Estimated by a model fitted to DFT

Formula, Method, Remark, Interfacial work of separation [J/m2]
orthorhombic ScGe(010)/tetragonal Cu2CdSnS4(001), surrogate r2SCAN+rVV10, this method failed a lab check: work of separation, 1.53